Approximate values from a learned model (not simulated directly)

1. Al4Sb3As [P-43m], Si on Al's site: an ML model of the study of a defect (r²SCAN+rVV10, against HSE06's band edges, with one trapped carrier's self-interaction removed) (remark: further charges may be stable) E_f(defect) at E_F = (E_V + E_C)/2 for the most favorable chemical potentials 0.8 eV
2. CdS [Fm-3m], In on Cd's site, in the growth that favours it most: ML-r²SCAN with HSE06 band edges (remark: further charges may be stable) formation energy (E_F = E_g/2) -0.7 eV
3. CsDyMgSe3 [Cmcm, No. 63], Ge_Se defect: an ML model of the study of a defect (r²SCAN, against HSE06's band edges) (remark: further charges may be stable) E_f(defect) at E_F = (E_V + E_C)/2 for the most favorable chemical potentials 2.2 eV
4. SiGe2O6 [C2/c, No. 15], V_O defect, under the most favorable growth conditions for the defect: ML-r²SCAN with HSE06 band edges (remark: further charges may be stable) formation energy (E_F = E_g/2) 0.7 eV